Calculated results with some random noise added

We ran approximate HSE06 on the Li_Ga-Si_Ga pair in β-Ga2O3 and found that its energy released by the reaction Li_Ga(-2) + Si_Ga(+1) → Li_Ga–Si_Ga(-1) is 0.71 eV.
We ran approximate HSE06 on the 1NN complex of one F atom in an interstitial position with the V_Si defect in 4H-SiC (remark: v_Si–F_i can rearrange into a lower defect; v_Si can rearrange into a lower defect) and found that its binding energy for v_Si(-1) + F_i(-1) → v_Si–F_i(-2) is 2.46 eV.
When the 1NN complex of Si substituting for As with a single Si atom replacing Ga in cubic GaAs is calculated with approximate HSE06, the binding energy with pair and constituents neutral is 1.99 eV.
When a nearest-neighbor pair of an Y atom occupying a Hf site and substitutional N on the O sublattice in Hf0.5Zr0.5O2 in hafnia's polar orthorhombic form, with Hf and Zr in alternate (001) planes is calculated with approximate HSE06, the binding energy (positive if they attract) (between neutral defects) is 1.66 eV.